* Zn5Pt6Ge (P4/mmm): ML-r2SCAN meta-GGA heat of formation -0.54 eV atom⁻¹